Estimated by a model fitted to DFT

zirconium(10-11) on magnesium aluminate (110)
functional: surrogate r2SCAN+rVV10
remark: this method failed a lab check: work of separation
work of separation: 2.16 J/m²